Estimates, from a fitted model

For each compound: ML-estimated bandgap [electron-volts]; ML-estimated thermal conductivity [W/(m K)]
Ag2Bi2Se3Cl2 is 1.1 0.378
Mg2.3Cd0.7P2 is 1.8 2.90
Sb0.98TeP0.02Os is 0.38 5.9
Ni12Ge17B8O58 is 4.1 4.45
Lu0.93Er0.07VO4 (space group I41/amd) is 3.8 7.2
Ba2.4Cu0.6Ge6O12N2 (space group P-3) is 3.0 2.50
AlCd2AgSe4 is 1.9 0.97
Bi2Sr3I4O2F4 is 2.7 0.66
Ti2Nd6S7O6 is 1.3 1.56
Gd1.94Pr0.06O3 is 5.5 3.64
GaCdSbTe is 1.0 4.18
Cu5V2KBrO10 is 1.6 1.89
Ag3P0.9As0.1S4 is 2.3 0.334
Tc0.5Te0.5Cl4 is 1.9 0.93
CrSiSe3 (space group R-3) is 1.1 1.99
Ca1.31Eu0.69CoO4 is 1.5 3.82
MnC2(ON)2 is 4.6 3.68
C18H14Cl2O2S2 is 2.5 2.41
K4Hf0.7Zr2.3Se15 is 1.8 0.86
In2Ir4SrSi4 is 0.32 4.26
Al5Sr6As9 is 1.5 2.20
SrAl4AgH15 is 3.7 2.33
Bi8Li2Se13 is 0.39 0.70
Ce4TiSe4O4 is 0.72 1.35
CaCsP is 1.9 1.51
Al0.47In0.53P is 2.3 17.4
Bi3RbBr2O4 is 2.9 0.76
MoScTm3O9 (space group P63) is 2.8 1.50
PdAgHf2F11 is 2.8 1.39
Te0.94Se0.06 is 0.38 1.26
TePH3O7 is 4.5 2.30
H7S11 is 3.1 2.18